MgSrSiO₄ (Pc, No. 7) was studied in ML-r²SCAN, where its shear modulus μ equals 39.1 GPa. Ca7Sc3W2N11 (Pbcn) was studied in ML-HSE, where its predicted band gap equals 0.89 eV. AgGe₂AsS₆ (C2/c, No. 15) was studied in ML-r²SCAN, where its m_h* equals 1.37 m0. Ag₂AuGaTe₄(001) surface (I4̄2m, No. 121) was studied in ML-r2SCAN+rVV10, where its work function equals 5.25 eV. AgAlCl₄(101) surface (I4̄, No. 82) was studied in ML-r2SCAN+rVV10, where its γ_surf equals 0.19 J/m². The point defect V_{Co} in ZnCoSe₂ (P4̄m2, No. 115) was studied in ML-DD-RSH-CAM (remark: further charges may be stable), where its (0/−) charge transition level above the VBM equals 1.18 eV. amorphous Si–Sb–Se (16 at.% Si, 9 at.% Sb and 75 at.% Se) was studied in an ML model of a learned potential, where its specific mass equals 3.89 g/cm³. Within ML-r²SCAN, Rh₃WCr (C2/m, No. 12) is found to have a predicted band gap of 0.00 eV. Within ML-r2SCAN+rVV10, the Cr(110)–Pb-terminated PbTiO₃(100) interface (remark: this method failed a lab check) is found to have a W_sep of 1.25 J/m². Ca₃Zn₁₇O₂₀ (Pm, No. 6) was studied in ML-r²SCAN, where its directionally averaged lattice thermal conductivity κ_l at 300 K for a monoisotopic composition (Peierls–Boltzmann equation, r2SCAN) equals 9.0 W/(m·K). Within ML-r²SCAN, Sr and Ta on each other's sites in Sr₂Ta₂O₇ (Fd3̄m, No. 227) (charge: 0) is found to have a formation energy of a pair of neighbouring anti-site defects of 2.74 eV. Within ML-r2SCAN+rVV10, TiH₂(101) on HoRh(110) (remark: this method failed a lab check) is found to have a W_sep of 2.35 J/m². Within ML-r2SCAN with HSE06's shift, amorphous Sn–Ge–Si–Te (10 at.% Sn, 21 at.% Ge, 21 at.% Si and 48 at.% Te) (remark: a learned potential made the glass; this method failed a lab check) is found to have a predicted Tauc gap energy E_T of 0.63 eV. Within an ML model of a learned potential, amorphous Si59Al29Y7Ti5 oxynitride with 19% N is found to have a specific mass of 2.81 g/cm³. Within ML-HSE06 + spin-orbit coupling, Hg0.1875Cd0.6875Mg0.125Se/InP on InAs(001) (remark: this method failed a lab check) is found to have a valence band offset of Hg₀.₁₈₇₅Cd₀.₆₈₇₅Mg₀.₁₂₅Se with respect to InP of -0.42 eV. CrFe₄Ru (Amm2, No. 38) was studied in ML-r²SCAN, where its predicted band gap equals 0.00 eV.